Source of all values: a machine-learned model estimating the named method's output, not calculations or measurements. Some random noise has been added.

Method: estimated DFT-r2SCAN; property: interfacial segregation energy (energy at the preferred interface site, taking the semiconductor interior as zero); structure: the Ir/Si (111) heterointerface hosting interstitial Pd (remark: an idealized interface); value: -1.58 eV.
In this work, the dopant segregation energy for one Cu atom in an interstitial position at the V₃Pd (relaxed from COD 1523039)/Ge (110) interface (remark: an idealized interface) at the estimated DFT-r2SCAN level is -1.4 eV.
Based on estimated r2SCAN+rVV10, the relaxed separation work for the W (110)/B-terminated Mo₂B (001) (CuAl2 type) boundary decorated with 13.1 Zr atoms per square nanometre (remark: this method has passed no lab check, and failed one on pairs that react) is estimated at 4.8 J m-2.
System: a pair made of a ruthenium interstitial defect and a molybdenum interstitial defect in ceria (CeO2) (Fm-3m, #225); functional: estimated DFT-HSE06; association energy (neutral pair from neutral constituents, positive means attraction): 0.26 eV.
